formula, space group, case, method, result
Ta4Nb2Te4Ru2Se3, "C2/m, monoclinic", -, ML-DFT-r2SCAN, mean interband ε″ (800–2500 nm) 15.1
SrBi3In2, C2/m, -, ML-DFT-r2SCAN, width of the hyperbolic frequency range 0.000 eV
NH4Lu11O16(OH)2, "C2/c, monoclinic", -, ML-r2SCAN+rVV10 shifted to the HSE06 gap, estimated excess of the optical onset over the energy gap 0.177 eV
NiFeTi2O6, P1, at 300 K, ML-DFT-r2SCAN, thermal diffusivity of the lattice 2.53 mm²/s